At the ML-r2SCAN level, Ni₂RhInB (space group #123) shows a shear modulus G of 61 GPa. At the ML-r2SCAN level, Ba₃Nb₈HO₁₃ (space group #65) shows a shear modulus G of 103 GPa. At the ML-r2SCAN level, Mg₂₁Sc₉V₃In₂Ag₁₆ (space group #25) shows a shear modulus G of 31 GPa. According to ML-r2SCAN, Cs₃Ta₂Sb₂Te₆Pd₃ (space group #36) has a shear modulus G of 10 GPa. According to ML-r2SCAN, La₂Pd₃AuGe₄ (space group #115) has a shear modulus G of 40 GPa. According to ML-r2SCAN, Na₂PdO₂ (space group #71) has a shear modulus G of 33 GPa. At the ML-r²SCAN+rVV10 level, ScIn₁₁N₁₂ (space group #156) shows a shear modulus G of 55 GPa. At the ML-r2SCAN level, BaNa₂SiS₄ (space group #23) shows a shear modulus G of 17 GPa.